Approximate values: calculated results with some random noise added.

What does approximate HSE06 hybrid DFT give for the transition level above valence band (+4/+1) of C on O's site next to Zr on Ga's site in beta-Ga2O3 (C2/m) (remark: C_O–Zr_Ga(+4) has rearranged away from the named sites; C_O–Zr_Ga(+4) may not be converged)? 2.0 eV.
Turning to an Al0.375Ga0.625As0.5625Sb0.4375/In0.375Al0.5Ga0.125As heterostructure, coherently strained to (001)-oriented InP, the approximate HSE06+SOC hole barrier from the first layer into the second amounts to 0.35 eV.
What does approximate r²SCAN+rVV10 with HSE06 band edges give for the hole barrier of a film of Pm-3m TmIn3(110) on P2_1/c Sr2B2O5(001) (remark: this method failed a lab check: a barrier's change between two metals on one substrate; 4f levels left out)? about 5.03 eV.
The approximate r²SCAN+rVV10 with HSE06 band edges number for the hole barrier of a Ti(10-10) contact to 1L-α-In2Se3 (tetrahedral In down) (remark: the sheet didn't stay whole; this method failed a lab check: a barrier's change between two contacts, against spectra) is about 0.8 eV.
With approximate HSE06 hybrid DFT, the transition level above valence band (+1/0) for Al on Ge's site next to S on Ge's site in diamond-cubic Ge (Fd-3m) is 0.21 eV.
Checked the approximate r2SCAN meta-GGA segregation energy (from the interior of Si) for the H interstitial at the interface between Si0.5Ge0.5 and the Si(110) substrate (1.19×10¹⁴ per cm²) (remark: the alloy is an ordered stand-in) and got -0.02 eV.
The approximate HSE06 hybrid DFT binding energy (positive if they attract) (between neutral defects) for the C(Si)–O(C) pair in beta-carborundum is about 1.90 eV.
Q: What is the approximate r²SCAN+rVV10 with HSE06 band edges valence offset (film less substrate) for the P-4m2 Si3Ge(112) [diamond structure (110)]/Ia-3 Gd2O3(110) interface (remark: 4f levels left out)? A: about 3.9 eV.
For the binding energy (positive if they attract) (In_Hf(-1) + Ta_Hf(-1) → In_Hf–Ta_Hf(-2)) for the In(Hf)–Ta(Hf) pair in monoclinic hafnium dioxide (P2_1/c), the approximate PBE0 value is -0.1 eV.
Evaluating the transition level below conduction band (0/-1) for Li on Ga's site next to Sn on Ga's site in beta-Ga2O3 (C2/m) with approximate HSE06 hybrid DFT gives 3.6 eV.
In the case of Se_Ge on the film side of the a-Ti0.50(Si,Ge)0.50/Si0.5Ge0.5 contact (wide sample 3, site 3, neighbors: 4 Ti + 3 Si), the segregation energy from the bulk from approximate r²SCAN (VASP, unrelaxed) is -1.31 eV.
With approximate r²SCAN+rVV10 with HSE06 band edges, the conduction offset (film less substrate) for the F-43m GaAs(110)/I4_1/amd HfSiO4(101) interface is -3.16 eV.
Approximate r2SCAN meta-GGA predicts the migration barrier (in all three dimensions) for N migration by the vacancy mechanism in TiC (Fm-3m, rock-salt, on C's site, paired with a vacancy of C) to be 3.9 eV.
Estimated transition level above valence band (0/-1) for the Hf(Al)–V(O) pair in rhombohedral lanthanum aluminum oxide (R-3c) (approximate HSE06 hybrid DFT): about 5.23 eV.
Approximate HSE06+SOC hole barrier from the first layer into the second for In0.375Ga0.625As0.1875Sb0.8125/InAs0.625P0.0625Sb0.3125 on InAs(001): about 0.12 eV.
